{"formula": "Cu₂PbSiTi₂", "sg": "Pmn2₁, No. 31", "xc": "ML-r2SCAN meta-GGA", "E_f [eV per atom]": -0.28}
{"formula": "Ac₂GeO₈W", "sg": "I4̄, No. 82", "xc": "ML-HSE06 hybrid DFT", "estimated energy gap [eV]": 4.86}
{"formula": "Au(111) on Sr2TiO4(001) (K2NiF4 structure)", "xc": "ML-r²SCAN+rVV10 with HSE06 band edges", "n-type Schottky barrier height [eV]": 2.09}
{"formula": "Br₈MnNa₆", "sg": "P2₁/c, No. 14", "xc": "ML-r²SCAN+U+rVV10", "K_0 [GPa]": 22.6}
{"formula": "GaGe₈In₃Te₄", "sg": "Pmn2₁, No. 31", "case": "carriers: both", "xc": "ML-HSE06 with spin-orbit coupling where it matters, averaged at 300 K, over all directions", "direction-averaged hole mass from HSE06 [m_0]": 0.278}
{"formula": "AlCrHf", "sg": "Amm2, No. 38", "xc": "ML-r2SCAN meta-GGA", "unscreened plasma frequency [eV]": 1.64}
{"formula": "GeNNb₂", "sg": "P6₃/mmc, No. 194", "xc": "ML-r2SCAN meta-GGA", "K_0 [GPa]": 209}
{"formula": "GaIn₃Sb₄", "sg": "P4̄3m, No. 215", "case": "Sn incorporated on the In sublattice (Sn_In)", "xc": "ML-r²SCAN+rVV10 with HSE06 band edges", "remark": "further charges may be stable", "trap level E_t − E_v (+/0) [eV]": 0.38}
{"formula": "C₇H₆CuN₄", "sg": "Cmcm, No. 63", "xc": "ML-r²SCAN+rVV10", "E_f [eV per atom]": 0.10}
{"formula": "TiN(001) on a B₂O₃(011̄1) (trigonal boria structure) substrate", "xc": "ML-r²SCAN+rVV10", "remark": "this method failed a lab check", "work of separation [J m-2]": 0.40}
{"formula": "glassy ZnO–Ga₂O₃–MgO–WO₃ (80.2 mol% ZnO, 7 mol% Ga₂O₃, 9.6 mol% MgO, 3.2 mol% WO₃)", "xc": "ML-r²SCAN+rVV10", "remark": "a learned potential made the glass", "mass per unit volume [g cm⁻³]": 5.39}
{"formula": "C6H9N3O3", "sg": "Cm", "xc": "ML-r²SCAN+rVV10", "hole effective mass [m_0]": 4.4}
{"formula": "amorphous Tb0.7Al0.3O0.91N0.39 on GaN", "xc": "ML-r²SCAN with hybrid band edges", "remark": "a learned potential made the glass; this method failed a lab check; 4f levels left out", "conduction band discontinuity (barrier for electrons) [eV]": 1.14}
{"formula": "C₁₇H₁₄ClNO₅(101)", "sg": "P1̄, No. 2", "xc": "an ML model of the study of adsorption in HSE06 (starting from r²SCAN's structures)", "CO adsorption energy (HSE06) [eV]": -0.10}
{"formula": "Mg₄N₃(0001)", "sg": "R3̄m, No. 166", "xc": "ML-r2SCAN meta-GGA", "IP [eV]": 3.61}
{"formula": "glassy Ga₅As₃₂Se₆₃ (at.%)", "xc": "ML-r2SCAN meta-GGA", "remark": "a learned potential made the glass", "zero-frequency dielectric constant": 11.6}
{"formula": "amorphous B75N25 at 2.369 g/cm³", "xc": "ML-r²SCAN+rVV10", "remark": "a learned potential made the glass", "formation energy per atom [eV per atom]": -0.30}
{"formula": "glassy Al₂O₃–SiO₂–La₂O₃ (41.1 mol% Al₂O₃, 45 mol% SiO₂, 14 mol% La₂O₃)", "xc": "ML-r²SCAN with HSE06's shift", "remark": "a learned potential made the glass; this method failed a lab check", "estimated Tauc gap energy E_T [eV]": 6.47}
{"formula": "Ba6RhZn2", "sg": "P21/c", "case": "(11-1) surface", "xc": "ML-DFT (PBEsol)", "WF [eV]": 2.38}
{"formula": "amorphous Zr0.6Y0.4O1.8 on monolayer WS2", "xc": "ML-r²SCAN with hybrid band edges", "remark": "a learned potential made the glass; this method failed a lab check", "conduction band discontinuity (barrier for electrons) [eV]": 2.28}
{"formula": "Al₄F₁₉Na₂Y", "sg": "P1, No. 1", "xc": "ML-HSE06 hybrid DFT", "estimated energy gap [eV]": 5.84}
{"formula": "Cs2K9RbMg6Ge6", "sg": "C2/c", "xc": "ML-r2SCAN meta-GGA", "electron effective mass m* [m_0]": 0.31}
{"formula": "single-layer HfSe₂/TiSe₂ interface", "xc": "ML-r²SCAN+rVV10", "rigid work of separation [J m-2]": 0.25}
{"formula": "largely disordered Al₃Cd–amorphous SiO₂ interface", "xc": "ML-r2SCAN meta-GGA", "remark": "a learned potential made the glass", "unrelaxed work of adhesion [J m-2]": 0.78}
{"formula": "Sc2Cr3O12", "sg": "Fmm2", "case": "(110) surface", "xc": "ML-r²SCAN+rVV10", "IP [eV]": 8.38}
{"formula": "Al₂O₅Si", "sg": "Pnnm, No. 58", "case": "Ti incorporated on the Al sublattice (Ti_Al)", "xc": "ML-r²SCAN with HSE06 band edges", "remark": "further charges may be stable", "trap level E_t − E_v (+/0) [eV]": 3.86}
{"formula": "C₁₃H₁₆O₂", "sg": "I4̄, No. 82", "xc": "ML-HSE06 hybrid DFT", "estimated energy gap [eV]": 5.25}
{"formula": "As₂Sc₃Se", "sg": "Immm, No. 71", "xc": "ML-HSE06 hybrid DFT", "estimated energy gap [eV]": 0.00}
{"formula": "SnYZn(0001)", "sg": "P6₃/mmc, No. 194", "xc": "ML-r²SCAN+D4", "WF [eV]": 2.23}
{"formula": "Pd₂B/Si(001) interface, with interfacial F", "xc": "ML-r2SCAN meta-GGA", "interfacial energy [J m-2]": -0.51}
{"formula": "O₆Sc₂Sr₃(101)", "sg": "I4/mmm, No. 139", "case": "from the bulk band edges", "xc": "ML-r2SCAN meta-GGA", "IP [eV]": 4.44}
{"formula": "Mo(110) on a TeO₂(100) (paratellurite structure) substrate", "xc": "ML-r²SCAN+rVV10 with HSE06 band edges", "n-type Schottky barrier height [eV]": 1.99}